## P4/nmm PbBrF(001) grown on P6$_3$/mmc SrCuAs(10$\bar{1}$0)
ML-r2SCAN+rVV10 results
dipole potential step across the interface: 0.65 eV